ML-r2SCAN+rVV10 predicts that Os3Te4Se2 [P3m1] (remark: without LO-TO splitting) has a highest zone-center phonon frequency of 265 cm-1.
ML-r²SCAN predicts that GaInSb2 [I-42d] (temperature: 300) has a mean lattice thermal conductivity with one isotope of each element at 300 K by the Boltzmann equation in r2SCAN of 15 W/(m K).